Estimated by a model fitted to DFT

monoclinic HfO2 (P21/c), sodium replacing a hafnium atom beside indium substituting for hafnium | surrogate HSE06 | fixed-charge binding energy for In_Hf(-1) + Na_Hf(+1) → In_Hf–Na_Hf(0): 0.7 eV